cubic Sc6Zn7Al16 (Fm-3m, cubic) | ML-r²SCAN | crystal binding energy relative to isolated atoms: 3.48 eV/atom
orthorhombic Y3AgSe2 (Immm, orthorhombic) | ML-r2SCAN+rVV10 | volumetric mass density: 6.02 g/cm³
Mn20Al5In3Sn2 (P-42m) | ML-r²SCAN | ε″ (interband, 1.5 eV): 24.2
NaRhCl4 (P-1) | ML-r2SCAN+rVV10 shifted to the HSE06 gap | estimated onset–gap separation (E_onset − E_gap): 0.117 eV
MgGaAlSe4 (I-4), at 300 K | ML-r²SCAN | CV: 1.50 MJ/(m³ K)
trigonal Mn2Ni3Al (P-3m1, trigonal) | ML-r²SCAN | DOS(EF): 0.61 per eV per atom
orthorhombic LiCaP (Pnma, orthorhombic), Ca-site Si | ML-DD-RSH-CAM (remark: further charges may be stable) | donor ionization energy (0/+): 0.89 eV
trigonal Ti32Cr8Ga21Sn3 (P-31c, trigonal) | ML-r²SCAN | ε″ (interband, 2 eV): 23.4
tetragonal TaPtCu2 (P4/mmm, tetragonal) | ML-r²SCAN | ε″ (interband, 5 eV): 9.2
monoclinic Ba3MoZr2O9 (C2/m, monoclinic) | ML-r2SCAN+U shifted to the HSE06 gap | birefringence in the long-wavelength limit: 0.035
Na2UThP4 (I-4m2) | ML-r²SCAN | effective mass of electrons in the (001) plane: 8.0 m_e
monoclinic GeH5MnO4P (P21/c, monoclinic) | ML-r2SCAN+rVV10 | spacing between the uppermost valence band and the next one of like spin: 0.003 eV
TiCoNi2 (P4/mmm) | ML-r²SCAN | bulk modulus B: 210 GPa
rhombohedral Ta7Al4Fe2Co7 (R-3m, rhombohedral) | ML-r²SCAN | vl: 5.56 km/s
trigonal Rb2LiRuCl6 (P-3m1, trigonal) | ML-r2SCAN+rVV10 shifted to the HSE06 gap | RI (long-wavelength limit): 1.83
orthorhombic Ge3BAs3S12 (Pna21, orthorhombic) | ML-r²SCAN | magnitude of the piezoelectric charge constant under hydrostatic pressure: 3.54 pC/N